Estimates for ideal, clean interfaces

HfMo2(110) on top of BaAgP(10-10) | ML-r²SCAN+rVV10 (remark: this method failed a lab check: work of separation) | separation work: 2.3 J/m²
film of Al3Sc(111) on Bi2O3(010) (bismite structure) | ML-r²SCAN+rVV10 (remark: this method failed a lab check: a work of adhesion's change between two substrates) | ideal work of separation (W_sep): 1.2 J/m²
Pm-3m ScPt(110) on Fm-3m PtSn2(111) | ML-r²SCAN+rVV10 | separation work: 1.7 J/m²
Pmn21 Ag3PS4(010) on I-42d CuGaSe2(101) | ML-r²SCAN+rVV10 | separation work: 0.4 J/m²
Fm-3m Cu(100) on Im-3m Ta(110) | ML-r²SCAN+rVV10 | separation work: 4 J/m²
PrPt2(111) on top of SnO2(101) | ML-r²SCAN+rVV10 (remark: this method failed a lab check: work of separation) | separation work: 3.7 J/m²
TiIr3(100) on top of HoTl(111) | ML-r²SCAN+rVV10 | separation work: 3.9 J/m²
TaGe2(10-10) on top of W5Si3(110) | ML-r²SCAN+rVV10 | separation work: 3.6 J/m²
Fd-3m HfMo2(110) on Pnma Ir2Si(010) | ML-r²SCAN+rVV10 | separation work: 5.5 J/m²
MgH2(100) on top of AgBr(100) | ML-r²SCAN+rVV10 | separation work: 0.4 J/m²
MoN(11-20) on top of ScAl3(111) | ML-r²SCAN+rVV10 | separation work: 3.6 J/m²
tetragonal YSi2(001) on top of InAs(100) | ML-r²SCAN+rVV10 (remark: this method failed a lab check: work of separation) | separation work: 1.6 J/m²
Zr5Te4(100) on top of Rb2S(110) | ML-r²SCAN+rVV10 (remark: this method failed a lab check: work of separation) | separation work: 0.5 J/m²
PdCoO2(0001) on top of ScGe(001) | ML-r²SCAN+rVV10 | separation work: 4.2 J/m²
hexagonal C(0001) on top of Sr3GaN3(0001) | ML-r²SCAN+rVV10 (remark: this method failed a lab check: work of separation) | separation work: 0.5 J/m²
TiAl3(001) on top of LaBi(100) | ML-r²SCAN+rVV10 | separation work: 1.6 J/m²
NiS(02-21) on top of MoP(10-10) | ML-r²SCAN+rVV10 | separation work: 1.5 J/m²
WN(0001) on top of LiC(101) | ML-r²SCAN+rVV10 (remark: this method failed a lab check: work of separation) | separation work: 2.7 J/m²
film of Re(0001) on CoSi2(110) (fluorite structure) | ML-r²SCAN+rVV10 (remark: this method has passed no lab check, and failed one on pairs that react) | ideal work of separation (W_sep): 4.6 J/m²
MgPd(110) on top of TiSi2(021) [Cmcm] | ML-r²SCAN+rVV10 | separation work: 2.4 J/m²
Er(10-10) on top of YB12(100) | ML-r²SCAN+rVV10 | separation work: 3.9 J/m²
PtCoO2(01-12) on top of KAs(010) | ML-r²SCAN+rVV10 (remark: this method failed a lab check: work of separation) | separation work: 0.6 J/m²
Pm-3m Sc3InN(110) on R-3m B6As(10-11) | ML-r²SCAN+rVV10 (remark: this method failed a lab check: work of separation) | separation work: 3.1 J/m²
InGaSb2(100) [zincblende (110)] on top of GaS(0001) | ML-r²SCAN+rVV10 | separation work: 0.2 J/m²